compound & symmetry & system & functional & remark & result \\
\hline
Cs₃KTh₂Se₆ & C2/m & - & ML-r2SCAN+rVV10 & - & formation energy -1.85 eV/atom \\
La5O7(NO3) & P21/c & Zn on La's site & ML-HSE06 & further charges may be stable & transition level above valence band (0/-1) 1.00 eV \\